Surrogate-model predictions for possibly hypothetical materials (not first-principles results)

compound; space group; case; method; remark; result
MgBeSi2P4; I-4; Mn_i defect; an ML model of the study of a defect (r²SCAN, against HSE06's band edges); further charges may be stable; formation energy of the defect with the Fermi level at mid-gap, under growth conditions that favour it 1.72 eV
As2Se3; C2/m; Se on As's site, in the growth that favours it most; ML-r²SCAN+rVV10 with HSE06 band edges; further charges may be stable; midgap formation energy 0.69 eV
Sr2VN3; C2/m; Sr_i defect, under the most favorable growth conditions for the defect; ML-r²SCAN with HSE06 band edges; further charges may be stable; midgap formation energy 1.83 eV
ZnTe; P63mc; Ho_Zn defect, under the most favorable growth conditions for the defect; ML-r²SCAN+rVV10 with HSE06 band edges; further charges may be stable; midgap formation energy 1.59 eV
Ba2Zr7O16; R-3; Al on Zr's site, in the growth that favours it most; ML-r²SCAN with HSE06 band edges; further charges may be stable; midgap formation energy 0.87 eV
Cu2Ga2TeS3; C2; Si_Ga defect, under the most favorable growth conditions for the defect; ML-r²SCAN with HSE06 band edges; further charges may be stable; midgap formation energy 0.73 eV
AgMgGaSe3; Cm; F_Se defect, under the most favorable growth conditions for the defect; ML-r²SCAN+rVV10 with HSE06 band edges; further charges may be stable; midgap formation energy 1.67 eV
Sr2GaNbO6; I4/m; Gd on Nb's site, in the growth that favours it most; ML-r²SCAN with HSE06 band edges; further charges may be stable; midgap formation energy -0.09 eV